Estimated by a model fitted to DFT

* F-43m DyNiSb(100) on F-43m ZrCoBi(100): ML-predicted r²SCAN+rVV10 work of separation 3.05 J m-2
* pyrochlore bismuth iridate (111)/tetragonal zirconia(101) interface: ML-predicted r²SCAN+rVV10 (remark: this method failed a lab check: work of separation) work of separation 2.43 J m-2